Predictions of a model fitted to DFT for materials that may not exist (not simulated directly).

We ran ML-r2SCAN on MgAg on CdSe(0001) and found that its specific interfacial energy is -0.5 J/m2.
We ran ML-r2SCAN, quasi-harmonic to first order on Zr<sub>6</sub>FeTi<sub>2</sub> (P-62m, No. 189) and found that its direction-averaged linear expansion coefficient α<sub>L</sub>(300 K) computed with the r2SCAN functional is 8 ×10⁻⁶ K⁻¹.
We ran ML-r2SCAN on glassy Fe<sub>0.67</sub>Al<sub>0.17</sub>Ta<sub>0.16</sub> (remark: a learned potential made the glass) and found that its mass density is 8.9 g/cm^3.
We ran ML-HSE06 + SOC on In0.125Al0.875As0.0625Sb0.9375/In0.125Al0.8125Ga0.0625As0.8125P0.1875 on GaAs(001) (remark: this method failed a lab check) and found that its valence band offset of In<sub>0.125</sub>Al<sub>0.875</sub>As<sub>0.0625</sub>Sb<sub>0.9375</sub> with respect to In<sub>0.125</sub>Al<sub>0.8125</sub>Ga<sub>0.0625</sub>As<sub>0.8125</sub>P<sub>0.1875</sub> is 1.3 eV.
We ran ML-HSE06 on the (043) facet of boron trisulfide (B<sub>2</sub>S<sub>3</sub>) (Cm, No. 8) (from the bulk band edges) and found that its E<sub>vac</sub> − E<sub>VBM</sub> is 6.6 eV.
We ran ML-RPBE on an YCuSb(10-14) slab (P6<sub>3</sub>/mmc, No. 194) and found that its oxygen adsorption energy calculated with the RPBE functional is -1.9 eV.
We ran ML-r2SCAN+rVV10 on Ca4Bi2Sb (I-42d) and found that its estimated bandgap is 0.0 eV.
We ran ML-r2SCAN+U on the Te–Ru antisite pair in Ru(TeO<sub>3</sub>)<sub>2</sub> (Cc, No. 9) (charge: 0) and found that its ΔE for site exchange of a nearby atom pair is 2.0 eV.
We ran ML-r2SCAN+rVV10 with HSE06 band edges on an orthorhombic BaCu<sub>2</sub>Se<sub>2</sub> (001)/monoclinic In<sub>6</sub>S<sub>7</sub> (001) stack and found that its valence band offset of BaCu<sub>2</sub>Se<sub>2</sub> with respect to In<sub>6</sub>S<sub>7</sub> is 0.1 eV.
We ran ML-r2SCAN with HSE06 band edges on the fluorine vacancy in La<sub>3</sub>Cr<sub>4</sub>O<sub>16</sub>F (P-1, No. 2) (remark: further charges may be stable) and found that its charge-state transition level (0/+1) referenced to the VBM is 3.1 eV.
We ran ML-HSE06 on Be<sub>3</sub>Zn<sub>3</sub>As<sub>3</sub>S<sub>4</sub>O<sub>8</sub>F<sub>3</sub> (Cc, No. 9) and found that its estimated bandgap is 4.4 eV.
When MoTeSe (Pnma, No. 62) is calculated with ML-r2SCAN+rVV10, the isotope-pure κ<sub>ph</sub> at T = 300 K, averaged over directions (BTE, r2SCAN) is 17 W/m·K.
We ran ML-r2SCAN+rVV10 on a BiSc<sub>3</sub>O<sub>6</sub>(110) slab (Pbcm, No. 57) and found that its surface energy per unit area is 1.1 J/m2.
When Na<sub>5</sub>C<sub>8</sub>S<sub>2</sub> (Imm2, No. 44) is calculated with ML-r2SCAN, the estimated bandgap is 0.0 eV.
When strontium tantalum oxynitride (SrTaO<sub>2</sub>N) (I-4, No. 82) is calculated with ML-HSE06, the estimated bandgap is 2.4 eV.
We ran ML-r2SCAN on the neutral niobium vacancy in Nb<sub>2</sub>As<sub>2</sub>O<sub>3</sub> (Cm, No. 8) (μ_Nb at the Nb-rich limit) and found that its formation enthalpy is 5.0 eV.